Values estimated by a neural network (not first-principles results).

Crystal  Theory  γ_int [J/m²]
GaAs (100)/YSe interface  ML-DFT-r2SCAN  -0.07